Task: estimate the ML-G0W0 with spin-orbit coupling result for Cs2Mg3SiP4 in Ibam, orthorhombic.
Answer: estimated electronic band gap 2.67 eV

Q: What does ML-HSE06 hybrid DFT give for Na2VF5 in C2/c, monoclinic?
A: The estimated electronic band gap is 3.79 eV.

Q: What does ML-GW (G0W0@HSE06) give for InSnSe in R-3m, rhombohedral?
A: The estimated electronic band gap is 0.37 eV.

Task: estimate the ML-HSE06 hybrid DFT result for Ni2RhSe6 in C2/m, monoclinic.
Answer: estimated electronic band gap 0.00 eV

Task: estimate the ML-HSE06 hybrid DFT result for calcium selenate in Cmce, orthorhombic.
Answer: estimated electronic band gap 5.85 eV

Task: estimate the ML-GW (G0W0@r2SCAN) result for Cs2Ba5Mg3H18 in R-3m.
Answer: estimated electronic band gap 4.20 eV

Q: What does ML-HSE06 hybrid DFT give for RbAu2H3 in Cmcm?
A: The estimated electronic band gap is 2.26 eV.

Q: What does ML-HSE06 hybrid DFT give for YBiSc2(AcO3)4 in Cmc2_1, orthorhombic?
A: The estimated electronic band gap is 4.26 eV.

Task: estimate the ML-HSE06+D3 result for magnesium indium selenide in P-3m1, trigonal.
Answer: estimated electronic band gap 1.20 eV

Task: estimate the ML-HSE06 hybrid DFT result for Sr2YPtO6 in Fm-3m, cubic.
Answer: estimated electronic band gap 0.00 eV

Task: estimate the ML-HSE06 hybrid DFT result for Sr2Co(PO4)2 in Pna2_1, orthorhombic.
Answer: estimated electronic band gap 4.98 eV

Q: What does ML-HSE06 hybrid DFT give for Li5Zr3S8 in R-3m, rhombohedral?
A: The estimated electronic band gap is 0.00 eV.

Q: What does ML-HSE06 hybrid DFT give for Sr5(O2)(AsO4)3 in P6_3/m, hexagonal?
A: The estimated electronic band gap is 1.95 eV.

Q: What does ML-HSE06 hybrid DFT give for CaScPS in R3m?
A: The estimated electronic band gap is 0.88 eV.

Task: estimate the ML-HSE06 hybrid DFT result for Fe4Sc4GaAl7O24 in P-1, triclinic.
Answer: estimated electronic band gap 3.88 eV

Task: estimate the ML-HSE06 hybrid DFT result for NbSnPXeF14 in C2/c, monoclinic.
Answer: estimated electronic band gap 4.96 eV

Q: What does ML-HSE06 hybrid DFT give for Ca8Mn8HfGe7O32 in Cm, monoclinic?
A: The estimated electronic band gap is 3.11 eV.

Q: What does ML-HSE06 hybrid DFT give for Li6CaPaTl3Cl15 in P-3m1, trigonal?
A: The estimated electronic band gap is 3.29 eV.

Task: estimate the ML-GW (G0W0@r2SCAN) result for InPtSe4 in P2_1/c, monoclinic.
Answer: estimated electronic band gap 0.44 eV

Task: estimate the ML-HSE06 hybrid DFT result for ZnIrPdS4 in R-3m.
Answer: estimated electronic band gap 0.00 eV

Q: What does ML-HSE06 hybrid DFT give for Li12Ge2S5 in R-3m, rhombohedral?
A: The estimated electronic band gap is 1.30 eV.

Q: What does ML-HSE06 hybrid DFT give for YVO3 in R-3c, rhombohedral?
A: The estimated electronic band gap is 2.64 eV.

Task: estimate the ML-HSE06 hybrid DFT result for dibismuth tetroxide in R3m, rhombohedral.
Answer: estimated electronic band gap 0.75 eV

Task: estimate the ML-HSE06 hybrid DFT result for KHoP4O12 in C2/c (remark: 4f levels left out).
Answer: estimated electronic band gap 7.63 eV

Q: What does ML-HSE06 hybrid DFT give for AgInAl4Se8 in C2, monoclinic?
A: The estimated electronic band gap is 1.99 eV.

Q: What does ML-HSE06 with spin-orbit coupling give for SrSnAs2 in I-42d, tetragonal?
A: The estimated electronic band gap is 0.79 eV.

Q: What does ML-HSE06 hybrid DFT give for CuScOS in R-3m, rhombohedral?
A: The estimated electronic band gap is 2.47 eV.

Q: What does ML-HSE06 hybrid DFT give for BiCu8Ga7O16 in C2/m, monoclinic?
A: The estimated electronic band gap is 2.32 eV.

Q: What does ML-DD-r2SCANH with spin-orbit coupling give for Ba3Al6As2H2I6O27 in Pc, monoclinic?
A: The estimated electronic band gap is 5.55 eV.

Task: estimate the ML-HSE06 hybrid DFT result for CuBe3O4 in I-42m, tetragonal.
Answer: estimated electronic band gap 2.98 eV

Task: estimate the ML-G0W0 with spin-orbit coupling result for Te6S3O20 in Pm, monoclinic.
Answer: estimated electronic band gap 5.07 eV

Q: What does ML-HSE06 hybrid DFT give for RaLa2H8 in Immm, orthorhombic?
A: The estimated electronic band gap is 2.32 eV.